Output of a DFT surrogate for materials that may not exist (not simulated directly)

| Compound | Symmetry | Method | Result |
|---|---|---|---|
| manganese monosilicide | P2_13 | ML-r2SCAN meta-GGA | αV/3 at 300 K 9.8 ppm/°C |
| RuZr3Ba24O31S | P4mm | ML-r²SCAN, quasi-harmonic to first order | αV/3 at 300 K (r2SCAN) 12.0 ppm/°C |
| aluminum indium gallium antimonide AlIn2GaSb4 | P-43m | ML-r²SCAN+rVV10 | αV/3 at 300 K 5.5 ppm/°C |
| europium gallium ruthenium carbide EuGa17Ru7C6 | P4mm | ML-r2SCAN meta-GGA | αV/3 at 300 K 8.3 ppm/°C |
| Ga16Sb15Te | I-43m | ML-r²SCAN, quasi-harmonic to first order | αV/3 at 300 K (r2SCAN) 7.3 ppm/°C |
| intermetallic CaFeSn | I4/mmm | ML-r2SCAN meta-GGA | αV/3 at 300 K 14.8 ppm/°C |
| FeNb6LuSi3BC | Pm | ML-r²SCAN, quasi-harmonic to first order | αV/3 at 300 K (r2SCAN) 6.4 ppm/°C |
| LiPAu2O5 | R3c | ML-r²SCAN+rVV10, quasi-harmonic to first order | αV/3 at 300 K (r2SCAN) 12.5 ppm/°C |
| trivanadium silicide | Cmc2_1 | ML-r2SCAN meta-GGA | αV/3 at 300 K 7.3 ppm/°C |
| PtGe2O6 | P4_2/mnm | ML-r²SCAN, quasi-harmonic to first order | αV/3 at 300 K (r2SCAN) 4.4 ppm/°C |
| intermetallic Re2Ni3Pt3 | Pm-3n | ML-r²SCAN, quasi-harmonic to first order | αV/3 at 300 K (r2SCAN) 8.3 ppm/°C |
| Nd2Pd2O5 | P42/m | ML-r2SCAN meta-GGA | αV/3 at 300 K 8.3 ppm/°C |